At the ML-r2SCAN with HSE06 band edges level, F_{Te} in K2TeO3 in P-3, no. 147 (remark: further charges may be stable) shows a (+1/0) donor level above the valence band of 1.8 eV.

At the ML-HSE06 hybrid DFT level, V_{P} in AcP in P6_3/mmc, no. 194 (remark: further charges may be stable) shows a (+1/0) donor level above the valence band of 0.7 eV.

According to ML-r2SCAN+rVV10 with HSE06 band edges, Cu_{Ge} in Hg2GeO4 in Fddd, no. 70 (remark: further charges may be stable) has a (+1/0) donor level above the valence band of 0.7 eV.

At the ML-HSE06 hybrid DFT level, Se_{Be} in Mg2BeSe3 in Cc, no. 9 (remark: further charges may be stable) shows a (+1/0) donor level above the valence band of 0.9 eV.

According to ML-r2SCAN with HSE06 band edges, O_{Ru} in Zn3RuO5 in Pnma, no. 62 (remark: further charges may be stable) has a (+1/0) donor level above the valence band of 0.6 eV.

According to ML-r2SCAN with HSE06 band edges, Si_{Al} in Bi3Al5O12 in Ia-3d, no. 230 (remark: further charges may be stable) has a (+1/0) donor level above the valence band of 3.9 eV.

At the ML-HSE06 hybrid DFT level, As on Si's site in BeSiAsP in I212121 (remark: further charges may be stable) shows a (+1/0) donor level above the valence band of 1.3 eV.

According to ML-r2SCAN+rVV10 with HSE06 band edges, As_{i} in ordered AlSb0.25As0.75 in P-43m, no. 215 (remark: further charges may be stable) has a (+1/0) donor level above the valence band of 0.8 eV.

According to ML-r2SCAN with HSE06 band edges, F_{Te} in Li8N2Te in I4_1md, no. 109 (remark: further charges may be stable) has a (+1/0) donor level above the valence band of 1.7 eV.

At the ML-r2SCAN with HSE06 band edges level, As on Sn's site in Sr2SnSe4 in Imma (remark: further charges may be stable) shows a (+1/0) donor level above the valence band of 0.7 eV.

At the ML-DD-RSH-CAM level, As_{S} in BPS4 in I222, no. 23 (remark: further charges may be stable) shows a (+1/0) donor level above the valence band of 1.4 eV.

At the ML-HSE06 hybrid DFT level, Cl_{O} in Y3BiO3 in C2/m, no. 12 (remark: further charges may be stable) shows a (+1/0) donor level above the valence band of 0.2 eV.

At the ML-r2SCAN with HSE06 band edges level, Cl_{O} in MgMoO4 in P2/c, no. 13 (remark: further charges may be stable) shows a (+1/0) donor level above the valence band of 3.1 eV.

At the ML-DD-RSH-CAM level, V_{O} in KAlSiO4 in P6_3, no. 173 (remark: further charges may be stable) shows a (+1/0) donor level above the valence band of 4.7 eV.

At the ML-HSE06 hybrid DFT level, Sb_{i} in SrCaMg4BiSb3 in P3m1, no. 156 (remark: further charges may be stable) shows a (+1/0) donor level above the valence band of 0.4 eV.

According to ML-HSE06 hybrid DFT, V_{Ti} in ZnGa2TiO6 in R3, no. 146 (remark: further charges may be stable) has a (+1/0) donor level above the valence band of 1.4 eV.